# Values estimated by a neural network for real and hypothetical materials (not calculations)

Formula, Space group, Functional, Result
Na3Sc(PO4)2, C2/m, ML-HSE, electronic permittivity 2.6
AsSiTe, "Pnna, orthorhombic", ML-HSE, electronic permittivity 9
Cl₂F₈Sr, "I-4, tetragonal", ML-r²SCAN, electronic permittivity 2.4
F₆MgPo, "R-3, rhombohedral", ML-r²SCAN, electronic permittivity 2.4
CdIn18P18S, R3, ML-r²SCANh, electronic permittivity 9
Ca₁₂O₃₂PdV₇, "P1, triclinic", ML-r²SCAN, electronic permittivity 4.1
BaCl₆Pb₂, "P-31m, trigonal", ML-HSE, electronic permittivity 3.3
Al₄Co₂O₉, "P-3c1, trigonal", ML-PBE0, electronic permittivity 4.2
GaInP₂Se₈, "P222, orthorhombic", ML-HSE, electronic permittivity 5.0
Ca₄O₁₆Rh₆S, "I-43m, cubic", ML-HSE, electronic permittivity 5.3
Rb4PbTiO6, C2/m, ML-HSE, electronic permittivity 3.3
GeH₁₂K₂N₆, "I4/m, tetragonal", ML-HSE, electronic permittivity 2.6
CaFeO₆Pu, "P-31c, trigonal", ML-HSE, electronic permittivity 4.9
Cu₃Fe₄O₁₂Pr, "Im-3, cubic", ML-HSE, electronic permittivity 7.6
Ag₂SiSrTe₄, "I222, orthorhombic", ML-r²SCAN, electronic permittivity by r2SCAN 9
CoMnNd₂O₆, "P2₁/c, monoclinic", ML-HSE, electronic permittivity 5.7